Properties predicted by machine learning (not first-principles results)

When BaY$_{2}$O$_{4}$ (space group No. 63) is calculated with ML-HSE, the optical permittivity ε$_{opt}$ is 3.74.
We ran ML-HSE on ScAm$_{2}$TaO$_{7}$ (space group No. 74) and found that its optical permittivity ε$_{opt}$ is 4.68.
We ran ML-HSE on GeNbO$_{3}$N (space group No. 29) and found that its optical permittivity ε$_{opt}$ is 5.12.
When LuAl$_{3}$N$_{4}$ (space group No. 186) is calculated with ML-r²SCAN, the optical permittivity ε$_{opt}$ is 4.86.
When LaGa2AlS6 (space group C2/c) is calculated with ML-r²SCAN, the optical permittivity ε$_{opt}$ is 5.52.
We ran ML-HSE on Ga$_{2}$AlSe$_{3}$ (space group No. 14) and found that its optical permittivity ε$_{opt}$ is 6.25.
We ran ML-HSE on MnVO$_{4}$·H$_{2}$O (space group No. 15) and found that its optical permittivity ε$_{opt}$ is 3.84.
We ran ML-r²SCAN on BaTeKr (space group No. 142) and found that its optical dielectric constant calculated with r2SCAN is 5.40.
We ran ML-r²SCAN on LiHf$_{4}$Be$_{2}$Ga$_{2}$N$_{9}$ (space group No. 2) and found that its optical permittivity ε$_{opt}$ is 6.89.
When Mn$_{5}$Sb$_{12}$Te$_{4}$S$_{33}$ (space group No. 1) is calculated with ML-r²SCAN, the optical dielectric constant calculated with r2SCAN is 12.0.
We ran ML-r²SCANh on KTbO$_{2}$ (space group No. 166) and found that its optical permittivity ε$_{opt}$ is 3.28.
When Na$_{11}$Nb$_{4}$O$_{16}$ (space group No. 12) is calculated with ML-r²SCANh, the optical permittivity ε$_{opt}$ is 3.26.
We ran ML-r²SCAN on LaGa$_{3}$(BO$_{3}$)$_{4}$ (space group No. 155) and found that its optical permittivity ε$_{opt}$ is 3.39.
We ran ML-r²SCAN on RbHfNOF$_{6}$ (space group No. 156) and found that its optical dielectric constant calculated with r2SCAN is 2.07.
When Ni$_{2}$GeO$_{4}$ (space group No. 36) is calculated with ML-HSE, the optical permittivity ε$_{opt}$ is 4.16.
We ran ML-r²SCAN on RbBe$_{2}$Cu$_{2}$BTeS$_{7}$ (space group No. 82) and found that its optical permittivity ε$_{opt}$ is 6.96.
When Hg2Cd2ZnSe5 (space group I-4m2) is calculated with ML-r²SCAN, the optical dielectric constant calculated with r2SCAN is 9.0.
When CrO$_{3}$ (space group No. 14) is calculated with ML-r²SCAN+U, the optical permittivity ε$_{opt}$ is 3.83.
When AlGeAs (space group No. 156) is calculated with ML-HSE, the optical permittivity ε$_{opt}$ is 10.3.
We ran ML-HSE06, on the structure from r²SCAN+rVV10 on AlGeSe$_{3}$ (space group No. 148) and found that its electronic contribution to the relative permittivity at the HSE06 level is 7.40.
We ran ML-r²SCAN on La$_{2}$AlWN$_{5}$ (space group No. 166) and found that its optical dielectric constant calculated with r2SCAN is 8.7.
We ran ML-HSE on Fe10O11 (space group P-1) and found that its optical permittivity ε$_{opt}$ is 5.74.
We ran ML-r²SCAN on AgZnGeO3(OH) (space group P212121) and found that its optical permittivity ε$_{opt}$ is 3.66.
We ran ML-HSE on Ba$_{3}$NI$_{3}$ (space group No. 12) and found that its optical permittivity ε$_{opt}$ is 4.11.